## copper containing dissolved rhenium at 500 kelvin
ML-r2SCAN results
free energy of solute segregation to grain boundaries: -0.3 eV

## Ce1 Cl6 Fr2 (P-3m1)
ML-r2SCAN+rVV10 results
remark: without LO-TO splitting
highest-frequency Γ mode without LO–TO splitting: 290 cm^-1

## MoSb2O6 (Fmm2)
ML-r2SCAN+rVV10 results
remark: without LO-TO splitting
highest-frequency Γ mode without LO–TO splitting: 948 cm^-1

## Ba2LaAgTi4O12 (I4/mmm)
ML-HSE06 results
remark: without LO-TO splitting
highest-frequency Γ mode without LO–TO splitting: 840 cm^-1